Predictions of a model fitted to DFT for real and hypothetical materials (not calculations).

TiW(110) [bcc (110)]/WSe2(0001) stack by ML-r2SCAN+rVV10 (remark: this method failed a lab check) -> work of separation 1.29 J/m²